A fitted model's guesses for known or invented materials (not simulated directly):

We ran ML-r2SCAN+rVV10 on Al4GeSb2Se (I-42m) and found that its vibrational Helmholtz free energy at 50 K is 38.0 meV atom⁻¹.
When Ra2GaSnAs (P2_1/m) is calculated with ML-r2SCAN+rVV10, the vibrational Helmholtz free energy at 50 K is 15.6 meV atom⁻¹.
We ran ML-DFT (r2SCAN) on MgTm7 (Imma) and found that its vibrational Helmholtz free energy at 50 K is 16.3 meV atom⁻¹.
We ran ML-r2SCAN+rVV10 on LaSn2AsRhS8 (R3) and found that its vibrational Helmholtz free energy at 50 K is 34.3 meV atom⁻¹.
When Ti10Cr5Ge9 (P4mm) is calculated with ML-DFT (r2SCAN), the vibrational Helmholtz free energy at 50 K is 38.5 meV atom⁻¹.
We ran ML-r2SCAN+U on Al4CoO7 (Cmcm) and found that its vibrational Helmholtz free energy at 50 K is 87.0 meV atom⁻¹.
We ran ML-DFT (r2SCAN) on MnNi15As4 (P4/mmm) and found that its vibrational Helmholtz free energy at 50 K is 35.4 meV atom⁻¹.
When Mg3MoO6 (R-3) is calculated with ML-DFT (r2SCAN), the vibrational Helmholtz free energy at 50 K is 71.4 meV atom⁻¹.
We ran ML-DFT (r2SCAN) on barium amide (Ba(NH2)2) (P2_1/c) and found that its vibrational Helmholtz free energy at 50 K is 184.7 meV atom⁻¹.
When LiRaBS3 (P21/c) is calculated with ML-r2SCAN+rVV10, the vibrational Helmholtz free energy at 50 K is 50.5 meV atom⁻¹.
When ScNiIn (Pnma) is calculated with ML-DFT (r2SCAN), the vibrational Helmholtz free energy at 50 K is 27.5 meV atom⁻¹.
We ran ML-r2SCAN+rVV10 on Mg2BeCdSe4 (Pmn21) and found that its vibrational Helmholtz free energy at 50 K is 37.3 meV atom⁻¹.
When CdSb2O6 (P42/mnm) is calculated with ML-DFT (r2SCAN), the vibrational Helmholtz free energy at 50 K is 69.6 meV atom⁻¹.
When TaNb2Cu3TeO13 (P1) is calculated with ML-DFT (r2SCAN), the vibrational Helmholtz free energy at 50 K is 66.4 meV atom⁻¹.
We ran ML-r2SCAN+U on gallium borate (GaBO3) (R-3c) and found that its vibrational Helmholtz free energy at 50 K is 104.5 meV atom⁻¹.
When Li2BaMg(PO4)2 (P21/c) is calculated with ML-DFT (r2SCAN), the vibrational Helmholtz free energy at 50 K is 86.2 meV atom⁻¹.